Rough figures, taken from calculations and perturbed at random.

The approximate HSE06 hybrid DFT data give the pair binding energy (neutral pair from neutral constituents, energy released on pairing) for In on Ge's site next to interstitial O in diamond-cubic Ge (Fd-3m) as about -0.11 eV.
Within approximate HSE06 hybrid DFT, the pair binding energy (neutral pair from neutral constituents, energy released on pairing) for Si on La's site next to Zr on La's site in hexagonal La2O3 (P-3m1) (remark: the host may rearrange around Si_La–Zr_La(0); a level of Zr_La(0) may be missing) comes to about 1.23 eV.
When a defect pair of a hydrogen interstitial and the zirconium vacancy in ordered Hf₀.₅Zr₀.₅O₂ (Pc, monoclinic, an ordered alloy) (remark: the host may rearrange around v_Zr–H_i(0); v_Zr(0) can rearrange into a lower defect; the host may rearrange around v_Zr(0); v_Zr can rearrange into a lower defect) is treated with approximate HSE06 hybrid DFT, the pair binding energy (neutral pair from neutral constituents, energy released on pairing) is about 5.6 eV.
For Sr on Hf's site next to a vacancy of O in HfO2 (Pca21), the pair binding energy (neutral pair from neutral constituents, energy released on pairing) expected from approximate HSE06 hybrid DFT is 7.30 eV.
The predicted pair binding energy (neutral pair from neutral constituents, energy released on pairing) for a defect pair of substitutional tin on the gallium site and substitutional fluorine on the oxygen site in monoclinic gallium sesquioxide, using approximate HSE06 hybrid DFT, is about 0.2 eV.
For a defect pair of substitutional zinc on the tin site and substitutional antimony on the tin site in rutile tin(IV) oxide (P4₂/mnm, tetragonal), the pair binding energy (neutral pair from neutral constituents, energy released on pairing) expected from approximate HSE06 hybrid DFT is 2.31 eV.
Note on a defect pair of a lithium interstitial and substitutional lutetium on the hafnium site in baddeleyite-type hafnium(IV) oxide: pair binding energy (neutral pair from neutral constituents, energy released on pairing) with approximate HSE06 hybrid DFT is about 5.5 eV.
If you need the pair binding energy (neutral pair from neutral constituents, energy released on pairing) for a defect pair of substitutional yttrium on the titanium site and substitutional nitrogen on the oxygen site in anatase (titanium(IV) oxide), approximate HSE06 hybrid DFT gives 1.54 eV.
If approximate HSE06 hybrid DFT is used for a defect pair of substitutional zinc on the gallium site and a gallium-on-antimony antisite defect in zinc-blende gallium(III) antimonide (remark: Ga_Sb(0) may not be converged), the resulting pair binding energy (neutral pair from neutral constituents, energy released on pairing) is 0.24 eV.
